This document contains no calculations or measurements, only machine-learned estimates of what each named method would give. Some random noise has been added.

For interstitial F next to interstitial S in 2H-WSe2 (P63/mmc), the binding energy (positive = bound) for neutral pair from neutral constituents at the ML-predicted hybrid DFT (HSE06) level of theory is 0.38 eV.
Applied to Be on Si's site next to interstitial C in diamond cubic Si (Fd-3m), ML-predicted hybrid DFT (HSE06) gives the binding energy (positive if they attract) (between neutral defects) as about 2.46 eV.
For the Ca (111)/Ti-terminated Ti2AlC (0001) junction incorporating carbon at a coverage of 0.71 ML (remark: this method has passed no lab check, and failed one on pairs that react), the interfacial work of separation at the ML-predicted r2SCAN+rVV10 level of theory is about 3.0 J m⁻².
For the relaxed interfacial work of separation for the Tl (0001)/MoSi2 (001) junction incorporating carbon at an areal density of 6.8 nm^-2 (remark: not checked against measurements), the ML-predicted DFT (r2SCAN) value is about 0.7 J m⁻².
